These calculated values have been blurred a little, so none is exact

| formula | symmetry | case | theory | remark | result |
|---|---|---|---|---|---|
| α-Al2O3 | - | Ge on Al's site next to Mg on Al's site | approximate HSE06 | some electrons of Ge_Al–Mg_Al(-3) may be the host's own | (-2/-3) level measured from the valence band maximum 8.7 eV |
| silicon | - | Pt atom occupying a Si site beside Bi on the Si site | approximate HSE06 | - | energy released by the reaction Bi_Si(+1) + Pt_Si(-1) → Bi_Si–Pt_Si(0) 0.42 eV |
| 4H-SiC | - | Al substituting for Si immediately neighbouring C at a site normally held by Si | approximate HSE06 | - | pair binding energy (Al_Si(0) + C_Si(0) → Al_Si–C_Si(0)) -0.1 eV |
| HfSiO4 | I41/amd | B migration by the interstitial mechanism, zircon-type, charge -1 | approximate r2SCAN | - | migration barrier (along [0 1 0]) 1.35 eV |
| monoclinic HfO2 | - | complex of S in place of one O atom and S on the O site | approximate HSE06 | a level of S_O–S_O may be missing | binding energy for E_F pinned at the conduction band's bottom 0.08 eV |
| zinc-blende InP | - | S on P's site next to Si on In's site | approximate HSE06 | at or just beyond a band edge in HSE06 | transition level for +1/0 relative to the VBM 1.25 eV |
| diamond | - | N_C substitution beside B on the C site | approximate HSE06 | - | 0/-1 thermodynamic level (from VBM) 4.98 eV |
| β-Ga2O3 | - | Fe on Ga's site | approximate HSE06 | - | +1/0 level, VBM-referenced 0.25 eV |
| Si2N2O | Cmc21 | Ni on interstitial sites, q = +1, orthorhombic, unpaired electrons: 1 | approximate r2SCAN | - | migration barrier (along [0 0 1]) 0.1 eV |
| InGaZnO4 | P2/m | tin substituting for gallium paired with tin in place of one gallium atom, an ordered alloy | approximate HSE06 | - | fixed-charge binding energy for Sn_Ga(+1) + Sn_Ga(+1) → Sn_Ga–Sn_Ga(+2) -0.43 eV |
| cubic BN | - | Si on B's site next to a vacancy of B | approximate HSE06 | v_B(-3) may not be converged | binding energy (positive if they attract) (Si_B(+1) + v_B(-3) → Si_B–v_B(-2)) 2.95 eV |
| wurtzite GaN | - | one In atom in place of a host Ga atom next to one C atom in place of a host N atom | approximate HSE06 | - | 0/-1 level below the conduction band minimum 2.18 eV |
| monoclinic ZrO2 | - | nearest-neighbor pair of an extra, interstitial O atom and Si substituting for Zr | approximate HSE06 | - | neutral complex dissociation energy 0.45 eV |
| 2H-MoS2 | P63/mmc | nearest-neighbor pair of a vacant Mo site and substitutional C on the S sublattice | approximate HSE06 | C_S–v_Mo can rearrange into a lower defect | E(0/-1) − E_VBM 0.87 eV |
| alpha-quartz SiO2 | P3221 | first-neighbour pair formed by Zr on the Si sublattice and S substituting for O | approximate HSE06 | S_O–Zr_Si(+3) may not be converged; the host may rearrange around S_O–Zr_Si(+2) | +3/+2 thermodynamic level (from VBM) 0.46 eV |
| wurtzite AlN | P63mc | single Zr atom replacing Al paired with Zr occupying one Al site at nearest-neighbour distance | approximate HSE06 | - | (0/-1) level measured from the valence band maximum 4.64 eV |
| rock-salt MgO | - | Ga_Mg-V_Mg complex | approximate HSE06 | - | E(+1/0) − E_VBM 0.17 eV |
| anatase TiO2 | I41/amd | N on O's site next to N on O's site | approximate HSE06 | N_O–N_O(+8) has rearranged away from the named sites; N_O–N_O(+8) may not be converged; N_O–N_O(+6) may not be converged; a level of N_O–N_O may be missing | +8/+6 charge-state transition energy above the VBM 0.52 eV |
| cubic BAs | F-43m | empty B lattice site immediately neighbouring an empty As lattice site | approximate HSE06 | v_As–v_B can rearrange into a lower defect; v_As(+1) can rearrange into a lower defect | stabilization energy of the pair in v_As(+1) + v_B(0) → v_As–v_B(+1) 1.82 eV |
| In0.5Ga0.5As, with In and Ga in alternate (001) planes (the real alloy is mostly random) | - | nearest-neighbour configuration of Te on the As sublattice and a single S atom replacing As | approximate HSE06 | - | energy gain upon S_As(+1) + Te_As(+1) → S_As–Te_As(+2) -0.22 eV |
| rhombohedral LaAlO3 | - | Si at a site normally held by Al immediately neighbouring H at an interstitial site | approximate HSE06 | Si_Al–H_i(+2) is lower with its parts further apart | binding energy evaluated at the valence band's top -0.32 eV |
| HfZrO4 | Pc | complex of yttrium replacing a hafnium atom and an Y_Zr substitution, an ordered alloy | approximate HSE06 | the host may rearrange around Y_Hf–Y_Zr(+2); the host may rearrange around Y_Hf(+1); the host may rearrange around Y_Zr(+1) | complex binding energy, Y_Hf(+1) + Y_Zr(+1) → Y_Hf–Y_Zr(+2) 0.26 eV |
| zinc-blende GaAs | - | nearest-neighbor pair of S in place of one As atom and Cu in place of one Ga atom | approximate HSE06 | - | fixed-charge binding energy (q = 0) 0.63 eV |
| cubic In2O3 | - | first-neighbour pair formed by Si at a site normally held by In and the V_In defect | approximate HSE06 | the host may rearrange around Si_In–v_In(+2); the host may rearrange around Si_In–v_In(+1) | transition level above valence band (+2/+1) 0.93 eV |